Machine-learning estimates, not calculations

At the surrogate r²SCAN+rVV10 level, Pm-3m NiAl(110) on P4/nmm LaOF(100) (remark: this method failed a lab check: work of separation) shows a work of separation of 1.41 J/m².
At the surrogate r²SCAN+rVV10 level, Fm-3m Cu(111) on Pnma Ni2Si(101) shows a work of separation of 3.5 J/m².
According to surrogate r²SCAN+rVV10, TmTl (111) with an YNi2 (111) overlayer has a work of separation of 3.1 J/m².
According to surrogate r²SCAN+rVV10, PbF2 (110) covered by Cd (0001) (remark: this method failed a lab check: a work of adhesion's change between two substrates) has a work of separation of 0.36 J/m².